Y2Mo4Si3C3 (C2/c); ML-HSE06 hybrid DFT; predicted band gap: 0.00 eV
NaMg4Ta3WO15 (Cc); ML-HSE06 hybrid DFT; predicted band gap: 4.48 eV
CuHgSiPTe2 (C2/m); ML-HSE06 hybrid DFT; predicted band gap: 0.63 eV
VGa3Sb4 (P-43m); ML-HSE06 hybrid DFT; predicted band gap: 0.68 eV
LaTmS3 (Pnma); ML-DD-r²SCANH with spin-orbit coupling (remark: 4f levels left out); predicted band gap: 2.44 eV
K3Bi3TiS8 (R-3m); ML-HSE06 hybrid DFT; predicted band gap: 2.04 eV
Fe2Ge3PdF18 (P-1); ML-HSE06 hybrid DFT; predicted band gap: 2.49 eV
Mn2(SO4)3 (C2/c); ML-HSE06 hybrid DFT; predicted band gap: 2.65 eV
ScVFe2Sn2Cl14 (P1); ML-HSE06 hybrid DFT; predicted band gap: 2.57 eV
CuGaS2 (Pna21); ML-HSE06 hybrid DFT; predicted band gap: 2.26 eV
AgP2 (P21/c); ML-HSE06 hybrid DFT; predicted band gap: 1.24 eV
C3H9O3NS (Cm); ML-HSE06 hybrid DFT; predicted band gap: 6.93 eV